Estimates for ideal, clean interfaces

tetragonal Ta$_2$Ni(101)/hexagonal CoSn(20-21) by ML-r2SCAN+rVV10 -> interface separation energy 4 J/m²
cubic AcH$_2$(110)/rhombohedral Ga$_2$O$_3$(0001) by ML-r2SCAN+rVV10 (remark: this method failed a lab check: work of separation) -> interface separation energy 2.1 J/m²
film of Ir(001) on YB-terminated aluminium diboride-type YB$_2$(11−21) by ML-r2SCAN+rVV10 (remark: this method has passed no lab check, and failed one on pairs that react) -> work of interfacial separation per unit area 5.1 J/m²
hexagonal Ti$_2$GaN(0001)/cubic HoS(100) by ML-r2SCAN+rVV10 -> interface separation energy 2.3 J/m²